Approximate values from a learned model for real and hypothetical materials (not calculations).

Compound	Symmetry	Functional	Vibrational free energy (298 K) [meV/atom]
Hf1 O13 Os3 Rb6 Th1	R3̄	ML-r2SCAN meta-GGA	5
Cs7Cd3I13	P-4	ML-r2SCAN+rVV10	-100
Dy2 S3	Pnma	ML-r2SCAN meta-GGA	-14
Hf4 N4 O1 S1	P1̄	ML-r2SCAN meta-GGA	35
H1 O5 Se1 Sm1	P2₁/c	ML-r2SCAN meta-GGA	74
YSbS4	P-1	ML-r2SCAN+rVV10	-13
Al6 Ge1	Cmcm	ML-r2SCAN meta-GGA	-2
Na2MnU3O11	R-3c	ML-r2SCAN+U	23
Sn2TeS	Pmn21	ML-r2SCAN+rVV10	-59
Co2 Fe3 O12 Os2	P2₁	ML-r2SCAN+U	44
Co1 Fe1 Ir1 O6	P4₂nm	ML-r2SCAN+U	52
As2 F1 H1 Sr2 Zn2	I4mm	ML-r2SCAN meta-GGA	-8